Surrogate-model predictions

orthorhombic ZrSi₂(010)/tetragonal Hf₂Si(101) by estimated r²SCAN+rVV10 → interfacial work of separation 3.61 J/m²
orthorhombic NiGe(101)/monoclinic LuTaO₄(010) by estimated r²SCAN+rVV10 (remark: this method failed a lab check: work of separation) → interfacial work of separation 0.9 J/m²
V(110)/Ga-ended Ti₂GaC(0001) (211 MAX type) interface by estimated r²SCAN+rVV10 (remark: this method has passed no lab check, and failed one on pairs that react) → interfacial work of separation 4.05 J/m²
tetragonal Nb₅Se₄(110)/cubic Li(110) by estimated r²SCAN+rVV10 → interfacial work of separation 1.26 J/m²